Properties predicted by machine learning (not first-principles results):

crystal, space group, case, method, remark, result
La2O3-HfO2-ZrO2-TeO2 glass (molar ratio 34.2:48.3:9.4:8.1), -, -, ML-r2SCAN+rVV10, a learned potential made the glass, formation energy per atom -3.60 eV per atom
Ga2Zn3TiMoGe, Pmm2, (001) face, ML-RPBE, -, E_ads(H) from RPBE -0.15 eV
Cs2MnF6, Fm-3m, -, ML-r2SCAN+U and HSE06, -, static relative permittivity 4.91
K0.5Na0.5TaO3/Sr0.5Pb0.5Hf0.75Sn0.25O3 interface on BaZr0.75Hf0.25O3(001), -, -, an ML model of a dielectric-dependent hybrid + spin-orbit coupling, this method failed a lab check, electron barrier from K0.5Na0.5TaO3 into Sr0.5Pb0.5Hf0.75Sn0.25O3 1.42 eV
Mo, Im-3m, dilute Ga solute, ML-r2SCAN, -, solution energy E_sol (elemental solute reference) -0.22 eV
Nb2Ba2O7, Cmcm, for T = 300 K, ML-r2SCAN, -, isotopically pure lattice thermal conductivity 2.61 W/mK
Ga4Zr2HfSb2, Cmcm, -, ML-r2SCAN, -, bulk resistivity at room temperature 29.7 μΩ-cm
Te61Sb32Ge7 glass, -, -, ML-r2SCAN+rVV10, a learned potential made the glass, mass density (ρ) 5.79 g/cm^3
In4CuBa, Cmcm, "(In_Cu + Cu_In) defect complex, charge: 0", ML-r2SCAN, -, antisite pair formation energy (nearby sites) 0.81 eV
MoTa4Se9S, R3m, "V_S[0], S-rich", ML-r2SCAN+rVV10, -, formation energy 3.44 eV
largely disordered CdPt deposited on amorphous ZrO2, -, -, ML-r2SCAN, a learned potential made the glass; this method failed a lab check, eWF 4.44 eV
2L-Bi (group 64), -, -, ML-r2SCAN+rVV10, this method failed a lab check, separation energy per unit area 0.374 J/m^2
Sc2CdO4, Fd-3m, "V_O[0], O-rich", ML-r2SCAN, -, formation energy 5.17 eV
Hg0.6875Cd0.3125Te/MgTe on CdTe(001), -, -, ML-HSE06 + spin-orbit coupling, this method failed a lab check, electron barrier from Hg0.6875Cd0.3125Te into MgTe 1.72 eV
Al3Cd deposited on amorphous HfSiO4, -, -, ML-r2SCAN, a learned potential made the glass; this method failed a lab check, eWF 3.88 eV
WTi4ZrO13, C2/m, Nb_Zr, ML-HSE06, further charges may be stable, charge-state transition level (+1/0) referenced to the VBM 3.11 eV
VYS2O2, P-4m2, "(112) face, from the bulk band edges", ML-HSE06, -, ionization potential 6.66 eV
Al2O3-HfO2-La2O3-Nb2O5 glass (molar ratio 37.9:48.5:9.8:3.8), -, -, ML-r2SCAN+rVV10, a learned potential made the glass, mass density (ρ) 6.04 g/cm^3
calcium magnesium silicide, P4/nmm, -, "ML-r2SCAN, quasi-harmonic to first order", -, mean linear thermal expansion coefficient at 300 K from r2SCAN 15.0 10⁻⁶/K
RhNb2Se6, C2/m, -, ML-r2SCAN+rVV10, -, formation enthalpy -0.80 eV per atom
Ge channel with an amorphous Y0.7Hf0.3O1.65 dielectric, -, -, ML-r2SCAN with hybrid band edges, a learned potential made the glass; this method failed a lab check, electron barrier from Ge into Y0.7Hf0.3O1.65 2.64 eV
dibarium trisilicate, P21, N_O, ML-r2SCAN with HSE06 band edges, further charges may be stable, charge-state transition level (0/−1) referenced to the VBM 2.20 eV
rhodium, -, dilute Al impurity, ML-r2SCAN, -, solution energy E_sol (elemental solute reference) -2.01 eV
Ac3BiSe3, R3c, "(02-21) surface, from the bulk band edges", ML-r2SCAN, -, ionization potential 4.02 eV
Si0.78125Ge0.21875/Si0.9375Ge0.0625 on In0.125Ga0.875As(110), -, -, ML-HSE06 + spin-orbit coupling, this method failed a lab check, hole barrier from Si0.78125Ge0.21875 into Si0.9375Ge0.0625 0.08 eV
CdCa deposited on amorphous SiO2, -, -, ML-r2SCAN, a learned potential made the glass; this method failed a lab check, eWF 3.04 eV
C10H10N2O3, P-1, "O_i, defect formation energy minimized over growth conditions", ML-r2SCAN with HSE06 band edges, further charges may be stable, midgap formation energy 1.61 eV
Ti7ZrRb21P7O44, Cmc21, -, ML-r2SCAN, -, shear modulus 17.0 GPa
Be5Te3S2, I-4m2, -, ML-HSE06, -, electronic dielectric constant 6.06
ZrTe2/1L-MoTe2 junction, -, -, ML-r2SCAN+rVV10 with HSE06 band edges, this method failed a lab check, electron barrier height 1.17 eV
RhAl2Ni5B2, P4/mbm, -, ML-r2SCAN, -, plasma energy 3.48 eV
Ta7K4Se14, P63/m, -, ML-r2SCAN, -, bulk modulus 45.5 GPa